Machine-learning estimates, not calculations

polar orthorhombic hafnium dioxide [Pca2_1, #29], molybdenum substitutional on hafnium neighboring a titanium substitutional on hafnium / ML-DFT-HSE06 / binding energy E_b (> 0 is attractive) for neutral defects: 0.08 eV
sapphire (aluminium oxide), bromine substitutional on oxygen neighboring a titanium substitutional on aluminum / ML-predicted DFT-HSE06 / binding energy E_b (> 0 is attractive) for Br_O^{•} + Ti_Al^{×} ⇌ (Br_O–Ti_Al)^{•}: 0.24 eV
4H-carborundum [P6_3mc, #186], aluminum substitutional on silicon neighboring a fluorine substitutional on carbon / surrogate DFT-HSE06 / binding energy E_b (> 0 is attractive) for neutral defects: 4.09 eV